Machine-learning estimates, not calculations

monoclinic HfO2 (P21/c), C on Hf's site next to S on O's site | ML-estimated HSE06 | binding energy (positive if they attract) (Fermi level at mid-gap) 2.68 eV
4H-carborundum (P63mc), tellurium on the carbon site adjacent to a carbon vacancy | ML-estimated HSE06 | binding energy (positive if they attract) (Fermi level at the valence band's top) -0.47 eV
α-Al2O3 (R-3c), Be on Al's site next to Sn on Al's site | surrogate HSE06 | binding energy (positive if they attract) (Be_Al(+1) + Sn_Al(+1) → Be_Al–Sn_Al(+2)) -0.06 eV